Surrogate-model predictions

silicon carbide (111)A [F-43m]/trigonal neodymium oxide (0001) stack | estimated r²SCAN+rVV10 | W_sep 2.4 J m-2
lead tungstate (001) covered by Pt3Sn(111) | estimated r²SCAN+rVV10 (remark: this method failed a lab check: a work of adhesion's change between two substrates) | W_sep 0.71 J m-2
rhombohedral aluminum fluoride (10-14)/cubic silver bromide (110) stack | estimated r²SCAN+rVV10 | W_sep 0.47 J m-2
cubic silicon(111)/cubic aluminum phosphide (110) stack | estimated r²SCAN+rVV10 | W_sep 1.84 J m-2